About these data: all values are estimated by a machine-learned model of the named method and are neither calculated nor measured. Some random noise has been added.

With surrogate r²SCAN, the work of separation after relaxation for the Sn(100)/fluorite-type CoSi$_{2}$(110) stack with Cl at 6.7 atoms per nm² between the layers (remark: not checked against measurements) is 0.05 J/m^2.
Density functional theory with surrogate HSE06 puts the attachment energy (one extra neutral interstitial joining a neutral cluster, positive if bound) for an interstitial Sc atom bound to a single Se3V defect in elemental silicon-I at about 1.91 eV.
Going by surrogate r²SCAN, the film-substrate work of separation (including relaxation, with the impurity remaining on the surface where it is more stable) for Al(111) on calcium hexaboride-type LaB$_{6}$(111) with S at a coverage of 1/2 ML between them (remark: not checked against measurements) should be about 0.1 J/m^2.
We consider B on a host lattice site at the Ge(001) face beneath a layer of TiAl$_{3}$ (D022) (remark: an idealized interface), for which the surrogate r²SCAN dopant segregation energy (best interface site relative to the semiconductor interior, negative if the interface is preferred) is -0.7 eV.
We report the surrogate r²SCAN best-site segregation energy for one Ga atom in place of a host Si atom sitting between the ZrAg film and the Si(001) surface (remark: an idealized interface) as -1.7 eV.
Surrogate r²SCAN predicts the energy of segregation (dopant at the optimal interface site minus dopant in the semiconductor) for the Ge_Si substitutional defect at the buried interface of NiSi$_{2}$-covered Si(110) (remark: an idealized interface) to be 0.1 eV.
This section concerns Be(0001)/B-ended aluminium diboride-type NbB$_{2}$(0001) with F at 0.15 monolayer coverage between film and substrate (remark: this method has passed no lab check, and failed one on pairs that react), whose work of separation (relaxed separated slabs minus the joined interface, per unit area, with the impurity on its preferred side) in surrogate r2SCAN+rVV10 is 1.5 J/m^2.
The surrogate r²SCAN functional places the work of separation (relaxed, with the impurity staying on whichever surface gives the lower energy) for the Cu(111)/zircon-type HfSiO$_{4}$(100) interface with O impurities at 7.7e14 cm⁻² (remark: not checked against measurements) at 1.2 J/m^2.
The surrogate HSE06 value of the vacancy-dopant cluster binding energy (amount by which the neutral cluster lies below all its isolated neutral parts) for a vacant site bordered by one Se and one Bi in substitutional positions in diamond-cubic Ge (Fd-3m) is 4.03 eV.
For the relaxed work of separation (impurity left on the energetically preferred surface) for the interface between Sr(001) and Ti-ended aluminium diboride-type TiB$_{2}$(0001) containing 5.4 N atoms per square nanometre (remark: not checked against measurements), the surrogate r²SCAN value is about 1.9 J/m^2.
